Machine-learning estimates for known or invented materials.

CoZnO2Cl in P-1, at 300 K by ML-r2SCAN+rVV10 -> lattice thermal conductivity κ_pure of isotopically pure material 6.8 W/mK
CuIrSeS in Pnma, temperature: 300 by ML-r2SCAN+D4 -> isotope-pure κ_ph at T = 300 K, averaged over directions (BTE, r2SCAN) 9.7 W/mK
YSc2Cu3Se4S2 in P2/c by ML-r2SCAN -> electron effective mass m* 0.91 m₀
amorphous Al75Fe16Sr9 oxynitride with 6% N by ML-r2SCAN+rVV10 (remark: a learned potential made the glass) -> ΔE_form -2.96 eV per atom
(114) Hf3Ni4Mn surface in I4/mmm by ML-r2SCAN -> WF 4.17 eV
RuPt8 in I4/mmm by ML-r2SCAN -> G 84 GPa
Sr2Ca2HfGeO8 in P1 by ML-r2SCAN, quasi-harmonic to first order -> direction-averaged linear expansion coefficient α_L(300 K) computed with the r2SCAN functional 9.8 ppm/°C
Ru2PdAl3 in Cmmm, (120) surface by ML-r2SCAN -> WF 4.64 eV
Ge–Sb–Se glass (41 at.% Ge, 16 at.% Sb and 43 at.% Se) by ML-r2SCAN+rVV10 (remark: a learned potential made the glass) -> ΔE_form -0.07 eV per atom
SrCaScBiO5 in P21/c, (011) surface by ML-r2SCAN -> E_vac − E_VBM 4.30 eV
Si-Sc-O-N glass (cation ratio Si:Sc = 67:33, N/(N+O) = 0.3) by ML-r2SCAN (remark: a learned potential made the glass) -> predicted bandgap energy with band tails included 3.21 eV
Ru3In on amorphous Al2O3 with 2 O/nm² between them by ML-r2SCAN (remark: a learned potential made the glass; this method failed a lab check) -> EWF 4.77 eV
LaSnRhAl5 in Imm2 by ML-r2SCAN -> bulk elastic modulus 85 GPa
BiAu3 in Pmm2 by ML-r2SCAN+rVV10 -> ΔE_f 0.06 eV per atom
Rb6RuF12 in R-3 by ML-HSE06 -> predicted bandgap energy 1.55 eV
PAl3 in Pm-3m by ML-r2SCAN -> resistivity ρ at 300 K 6.8 μΩ·cm